Machine-learned estimates follow: all values approximate what the named method would give, and none is a calculation or measurement. Some random noise has been added.

For a layer of K(110) on a substrate of MoC(101̄1) with 7.5 atoms of chlorine per square nanometre sandwiched between them (remark: this method has passed no lab check, and failed one on pairs that react), the relaxed work of separation at the estimated r²SCAN+rVV10 level of theory is 0.5 J m⁻².
Checked the estimated DFT-HSE06 binding energy for neutral pair from neutral constituents (isolated defects minus complex) for Hf on Si's site next to Ni on Ge's site in zinc-blende SiGe (F-43m, an ordered alloy) and got 1.3 eV.
Estimated DFT-HSE06 | a single C2Be2V defect in elemental silicon (remark: all defects neutral) | cumulative binding energy | about 3.9 eV
The full dissociation energy (cost of separating the cluster into a vacancy and individual dopants, all neutral) that estimated DFT-HSE06 assigns to a dopant-vacancy complex of composition AsP3V in Si is 7.41 eV.
Here the relaxed work of separation (cost per unit area of detaching the film, with the impurity on the more favourable face) for TiN(110) coated with Ag(111), with hydrogen impurities at 1.1e15 cm⁻² at the boundary (remark: this method has passed no lab check, and failed one on pairs that react) is given by estimated r²SCAN+rVV10 as 1.2 J m⁻².
Entry for interstitial aluminum bound to a vacancy decorated with two As on adjacent substitutional sites in diamond cubic Si: estimated DFT-HSE06 capture energy (drop in energy on adding one neutral interstitial to the neutral cluster) = 5.35 eV.
